Output of a DFT surrogate for real and hypothetical materials (not simulated directly):

ML-r²SCAN gives Ta3Au in contact with Cd2SeTe(001) a specific interface energy γ_i of 0.71 J/m2.

ML-r²SCAN predicts that CoAl in contact with Ge(001) has a specific interface energy γ_i of 1.36 J/m2.

ML-r²SCAN predicts that ZrNi in contact with SiGe(001) has a specific interface energy γ_i of -0.24 J/m2.

ML-r²SCAN predicts that ZrAg on diamond(111) has a specific interface energy γ_i of 2.34 J/m2.

ML-r²SCAN gives Au5Sn in contact with ZnO(0001) a specific interface energy γ_i of 0.51 J/m2.

ML-r²SCAN gives IrTe2 in contact with Si(110) a specific interface energy γ_i of 0.29 J/m2.

ML-r²SCAN gives Ni5Ga3 in contact with ZnSe(110) a specific interface energy γ_i of 1.25 J/m2.

ML-r²SCAN predicts that Mg in contact with In2AsP(110) has a specific interface energy γ_i of -0.54 J/m2.

ML-r²SCAN predicts that VZn3 in contact with Ga2AsSb(110) has a specific interface energy γ_i of 0.87 J/m2.

ML-r²SCAN predicts that HfSi2 on 6H-SiC(000-1) has a specific interface energy γ_i of 1.72 J/m2.

ML-r²SCAN predicts that Y3Ge5 in contact with AlGaN2(0001) has a specific interface energy γ_i of 0.80 J/m2.

ML-r²SCAN predicts that NiZn in contact with 3C-SiC(001) has a specific interface energy γ_i of 1.47 J/m2.